A fitted model's guesses for known or invented materials (not simulated directly):

1. SrLu2O4 (strontium lutetium oxide) in Pnma: ML-r2SCAN electron effective mass for density of states calculations 0.75 m₀
2. CuPt in Pm-3m: ML-r2SCAN −ε_1/ε_2 at 633 nm 0.56
3. Sr2MnSi3 in Imm2: ML-r2SCAN second-order elastic constant C13 32 GPa
4. Pd5ZnP in P4/mmm: ML-r2SCAN 650 nm reflectance 60.6 %
5. amorphous Y55Hf34Si11 oxynitride with 10% N: ML-r²SCAN+rVV10 (remark: a learned potential made the glass) mean cation coordination number 6.01
6. Bi (0001)/rhombohedral trifluoride-type AlF3 (10−10) interface: ML-r²SCAN+rVV10 (remark: this method failed a lab check) work of adhesion (capped at twice the metal surface energy) 0.189 J/m^2
7. Ca2Bi2O5 in P-1: ML-r²SCAN+U Debye temp. (from avg. phonon frequency) 525 K
8. RhSn5 in P-6m2: ML-r2SCAN second-order elastic constant C33 109 GPa